Output of a DFT surrogate for real and hypothetical materials (not first-principles results):

## ZrBa3 (I4/mmm), (101) surface
ML-r2SCAN results
mean of the two principal surface stresses (tension positive): 0.31 N/m

## YAgS2 (P212121), (111) surface
ML-r2SCAN results
mean of the two principal surface stresses (tension positive): 0.47 N/m

## Sn₂Ni₂In (#139), (101) surface
ML-r2SCAN results
mean of the two principal surface stresses (tension positive): 0.60 N/m

## Ga₂BaSn₂ (#139), (001) surface
ML-r2SCAN results
mean of the two principal surface stresses (tension positive): 0.64 N/m

## PaCs₂F₇ (#15), (100) surface
ML-r2SCAN results
mean of the two principal surface stresses (tension positive): 0.12 N/m

## Be₃Y₂B₆O₁₅ (#9), (13-3) surface
ML-r2SCAN results
mean of the two principal surface stresses (tension positive): 0.23 N/m

## BiCu₅Y₂ (#166), (10-11) surface
ML-r2SCAN results
mean of the two principal surface stresses (tension positive): 1.16 N/m

## PdMn₂F₈ (#12), (021) surface
ML-r2SCAN results
mean of the two principal surface stresses (tension positive): 0.72 N/m